Machine-learning estimates, not calculations

| Crystal | Symmetry | Case | Method | Result |
|---|---|---|---|---|
| wurtzite AlN | P6_3mc, #186 | (O(i) + C(i)) complex | ML-DFT-HSE06 | binding energy E_b (energy released on pairing) for C(i)′′ + O(i)′′ ⇌ (C(i)–O(i))′′′′ -0.54 eV |
| monoclinic ZnGaInO$_4$ | No. 10 | B-on-Zn substitution neighboring Ga on the Zn site, ordered alloy | surrogate DFT-HSE06 | binding energy E_b (energy released on pairing) for neutral defects -0.24 eV |
| ferroelectric orthorhombic HfO2 | - | (Zr(Hf) + Ca(Hf)) complex | ML-DFT-HSE06 | binding energy E_b (energy released on pairing) for neutral defects 0.07 eV |
| cubic O3Y2 | - | (Be(i) + Ag(Y)) complex | estimated DFT-HSE06 | binding energy E_b (energy released on pairing) for Ag(Y)× + Be(i)•• ⇌ (Ag(Y)–Be(i))•• 0.69 eV |
| monoclinic O2Zr | P2_1/c, #14 | (Fe(i) + Ca(Zr)) complex | ML-estimated DFT-HSE06 | binding energy E_b (energy released on pairing) for Ca(Zr)′′ + Fe(i)• ⇌ (Ca(Zr)–Fe(i))′ 0.78 eV |
| alpha-quartz O2Si | - | (Sc(Si) + As(Si)) complex | ML-estimated DFT-HSE06 | binding energy E_b (energy released on pairing) for neutral defects 4.47 eV |
| bixbyite In2O3 | Ia-3 | Al on In's site next to interstitial N | ML-estimated DFT-HSE06 | binding energy E_b (energy released on pairing) for Al(In)× + N(i)• ⇌ (Al(In)–N(i))• 0.7 eV |
| C | Fd-3m, #227 | (Be(C) + Be(C)) complex | estimated DFT-HSE06 | binding energy E_b (energy released on pairing) for Be(C)′ + Be(C)× ⇌ (Be(C)–Be(C))′ 3.39 eV |
| Cu2O | Pn-3m, #224 | (Zn(Cu) + Cd(Cu)) complex | ML-estimated DFT-HSE06 | binding energy E_b (energy released on pairing) for Cd(Cu)× + Zn(Cu)• ⇌ (Cd(Cu)–Zn(Cu))• 0.28 eV |
| 4H-CSi | P6_3mc, #186 | (Sn(C) + Cl(Si)) complex | ML-estimated DFT-HSE06 | binding energy E_b (energy released on pairing) for Cl(Si)′ + Sn(C)× ⇌ (Cl(Si)–Sn(C))′ 1.74 eV |
| diamond cubic Si | Fd-3m | interstitial Cl next to interstitial Ni | ML-DFT-HSE06 | binding energy E_b (energy released on pairing) for neutral defects 0.32 eV |
| alpha-Al2O3 | - | (Zr(Al) + S(O)) complex | surrogate DFT-HSE06 | binding energy E_b (energy released on pairing) for S(O)× + Zr(Al)• ⇌ (S(O)–Zr(Al))• 0.14 eV |
| wurtzite OZn | - | (H(i) + Sc(Zn)) complex | ML-predicted DFT-HSE06 | binding energy E_b (energy released on pairing) for Sc(Zn)• + H(i)• + 2 e⁻ ⇌ (Sc(Zn)–H(i))× -0.38 eV |
| cubic O3Sc2 | - | (Ni(i) + Se(O)) complex | ML-estimated DFT-HSE06 | binding energy E_b (energy released on pairing) for Se(O)× + Ni(i)•• ⇌ (Se(O)–Ni(i))•• 0.59 eV |
| rhombohedral AlLaO3 | R-3c, #167 | (Sc(La) + Hf(La)) complex | estimated DFT-HSE06 | binding energy E_b (energy released on pairing) for Hf(La)× + Sc(La)× ⇌ (Hf(La)–Sc(La))× 0.11 eV |
| antiferrodistortive O3SrTi | - | (Y(Sr) + Na(Sr)) complex | ML-predicted DFT-HSE06 | binding energy E_b (energy released on pairing) for E_F at midgap -0.13 eV |